Surrogate-model predictions

With surrogate r2SCAN+rVV10, we obtain for AgMg(110)/NiSi2(110) (fluorite type) (remark: this method has passed no lab check, and failed one on pairs that react) a reversible work per unit area to separate the interface into two free surfaces of 2 J/m2.

With surrogate r2SCAN+rVV10, we obtain for a film of monoclinic Ni3Sn4(001) on cubic BaO(100) (remark: this method failed a lab check: work of separation) a work per unit area to separate the interface into two free surfaces of 0.7 J/m2.